ML-DFT-r2SCAN gives Ta4Si3O8 in P63/mmc a cohesive energy of 6.82 eV/atom.
ML-DFT-r2SCAN gives Sr₂Pt₄Sn₃In in P6̄c2, hexagonal a width of hyperbolic range of 0.000 eV.
ML-DFT-r2SCAN predicts that TiSn₃Ge₄O₁₂ in R3̄, rhombohedral (calculated at 300 K) has a heat capacity weighted anharmonic linewidth percent of frequency of 2.50.
ML-DFT-r2SCAN predicts that Zr₃FeZn₂ in P4/mmm, tetragonal has a lowest plasma frequency of 1.99 eV.